# Approximate values from a learned model for real and hypothetical materials

ML-r2SCAN+rVV10 run on B₃H₃KN₃ (No. 14) finished: m_h = 4 m0
ML-r2SCAN with HSE06's shift run on amorphous Se-Sb-S (28 at.% Sb and 14 at.% S, balance Se) (remark: a learned potential made the glass; this method failed a lab check) finished: estimated optical band gap (Tauc) = 1.3 eV
ML-BEEF-vdW, on RPBE's structures run on SnRh₅As₃ (102) (No. 38) finished: E_ads(H) from BEEF-vdW = -0.4 eV
ML-r2SCAN run on TaIn₃O₇ (101̄) (No. 2), from the bulk band edges finished: ionization energy = 6.9 eV